Q: What does ML-r²SCAN+rVV10 give for amorphous Al53As32Ga11Te4 oxide (remark: a learned potential made the glass)?
A: The Young's modulus E is 103 GPa.

Task: estimate the ML-r²SCAN+rVV10 result for the AgMg (110)–ZrO2 (001) (tetragonal zirconia type) interface (remark: this method failed a lab check).
Answer: work of interfacial separation per unit area 1.14 J/m²

Task: estimate the ML-r2SCAN result for amorphous La38Al22Zr21Hf19 oxynitride with 6% N (remark: a learned potential made the glass).
Answer: dielectric constant κ (static) 20.7

Q: What does ML-r²SCAN+rVV10 with HSE06 band edges give for P-3m1 Ta2C(01-11) on R-3m Bi2Te2Se(0001) (remark: this method failed a lab check)?
A: The n-type SBH is -0.78 eV.

Q: What does ML-r²SCAN+U give for monoclinic Na2PdO3 (sodium palladium oxide) (C2/m)?
A: The average electron effective mass is 1.71 m_e.

Task: estimate the ML-r2SCAN result for monoclinic La2CuSnO6 (lanthanum copper tin oxide) (P21/m) (at 300 kelvin).
Answer: κL (isotopically pure) 3.18 W m-1 K-1

Task: estimate the ML model of a dielectric-dependent hybrid + spin-orbit coupling result for Ba0.5Sr0.5HfO3/CaZrO3 on Sr0.5Pb0.5Hf0.5Ti0.5O3(001) (remark: this method failed a lab check).
Answer: conduction band offset of the second layer with respect to the first layer 0.20 eV

Task: estimate the ML-r2SCAN result for tetragonal FeTi3 intermetallic (I4/mmm).
Answer: intrinsic resistivity at 300 K 47 uOhm cm